A calcium antisite on the boron site (Ca_B) in CaB2S4 [Pbcn] (at the defect's most favorable μ limit) was studied in ML-r2SCAN with HSE06 band edges (remark: further charges may be stable), where its formation energy with Fermi level in mid gap equals 2.27 eV.